Surrogate-model predictions

[ML-predicted HSE06] wurtzite GaN (space group P63mc), extra Be atom between lattice sites in the first coordination shell of the Cu-on-Ga substitution (remark: shallow levels aren't counted): ε(+1/0) above the valence band maximum = 0.57 eV
[ML-HSE06] 4H-SiC, Mg_Si-Li_i complex: charge-neutral pair binding energy = 3.62 eV
[ML-HSE06] monoclinic ZrO2, lithium interstitial beside a potassium interstitial: binding energy at E_F = the conduction band's bottom = 0.4 eV
[ML-HSE06] HfZrO4 (space group Pc), F occupying one O site next to a single Hf atom replacing Zr, an ordered alloy: binding energy (positive if they attract) (between neutral defects) = 0.21 eV
[estimated HSE06] wurtzite AlN, O at a site normally held by N paired with Cd occupying one Al site at nearest-neighbour distance: binding energy (positive if they attract) (between neutral defects) = 5.54 eV
[ML-predicted HSE06] silicon, Bi at a site normally held by Si with Al occupying one Si site as its nearest neighbour: neutral-state association energy = 1.78 eV
[ML-predicted HSE06] SiO2 (space group P3221), S_O bound to a nearest-neighbour O vacancy in charge state -2, α-quartz: rate-limiting migration barrier = 5.22 eV
[ML-r2SCAN] HfO2, Ni interstitial with charge +3, monoclinic: long-range migration barrier = 3.39 eV